Estimated by a model fitted to DFT

Crystal  Theory  Remark  Result
BaMoO<sub>4</sub>(101) on Cu<sub>2</sub>ZnSnS<sub>4</sub>(001)  estimated r2SCAN+rVV10  -  interface separation energy 0.6 J m⁻²
LaSn<sub>3</sub>(110) on InSb(110)  estimated r2SCAN+rVV10  this method failed a lab check: work of separation  interface separation energy 1.2 J m⁻²
Ta(110) on CoCr<sub>2</sub>O<sub>4</sub>(110)  estimated r2SCAN+rVV10  this method failed a lab check: work of separation  interface separation energy 3.5 J m⁻²
RuO<sub>2</sub>(100) on TiSe(10-10)  estimated r2SCAN+rVV10  -  interface separation energy 3 J m⁻²
LiBr(100) on RbHoS<sub>2</sub>(11-20)  estimated r2SCAN+rVV10  -  interface separation energy 0.4 J m⁻²
Cs<sub>2</sub>HgO<sub>2</sub>(001) on LuVO<sub>4</sub>(110)  estimated r2SCAN+rVV10  -  interface separation energy 0.4 J m⁻²
SnS(100) on KBiS<sub>2</sub>(11-20)  estimated r2SCAN+rVV10  -  interface separation energy 0.4 J m⁻²
Mo<sub>2</sub>N(101) covered by CuAu(101)  estimated r2SCAN+rVV10  this method has passed no lab check, and failed one on pairs that react  work of interfacial separation per unit area 2.7 J m⁻²